At the ML-HSE06 hybrid DFT level, rhombohedral Al1 Cd1 Sb1 Te1 (R3m) shows a predicted band gap of 1.8 eV.
According to ML-HSE06 hybrid DFT, trigonal Ac1 Cs3 H10 Mg2 (P-31m) has a predicted band gap of 3.7 eV.
At the ML-G0W0 with spin-orbit coupling level, hexagonal Ba6 O17 Sc2 Si4 (P63/mmc) shows a predicted band gap of 6.6 eV.
At the ML-evGW0 level, cubic Al7 As4 P2 Sb1 (P-43m) shows a predicted band gap of 2.0 eV.
At the ML-HSE06 hybrid DFT level, orthorhombic Al4 As1 P3 (Amm2) shows a predicted band gap of 2.0 eV.
At the ML-HSE06 hybrid DFT level, tetragonal Ag7 Fr1 Mn21 Rb10 S30 (I4/mmm) shows a predicted band gap of 2.1 eV.
At the ML-HSE06 hybrid DFT level, orthorhombic F3 Ge2 H3 Na3 Ni2 Sr3 (Imm2) shows a predicted band gap of 0.0 eV.
According to ML-HSE06 hybrid DFT, trigonal Ag4 Cu1 Nb3 O8 (P31m) has a predicted band gap of 0.0 eV.